Calculated results with some random noise added

Within approximate r²SCAN, interstitial iron diffusion in hexagonal boron nitride (neutral, unpaired electrons: 2) is found to have a migration barrier (within the (0 0 1) plane) of 0.33 eV.